Output of a DFT surrogate.

Calculations on a dilute solid solution of hafnium in palladium with ML-r²SCAN yield an enthalpy of solution from the pure element of -3.8 eV.

Calculations on a dilute Ag solute in Y (P6/mmm) with ML-r²SCAN yield an enthalpy of solution from the pure element of -0.1 eV.